These calculated values have been blurred a little, so none is exact

crystal, case, functional, remark, result
InP, P-site N adjacent to P-site O (N_P–O_P), approximate DFT-HSE06, -, binding energy (> 0 is attractive) for N_P⁰ + O_P⁰ ⇌ (N_P–O_P)⁰ -0.02 eV
β-SiC, Si-site P adjacent to a vacant Si site (P_Si–Va_Si), approximate DFT-HSE06, P_Si–v_Si can rearrange into a lower defect; v_Si can rearrange into a lower defect, binding energy (> 0 is attractive) for Fermi level at the conduction band minimum 0.82 eV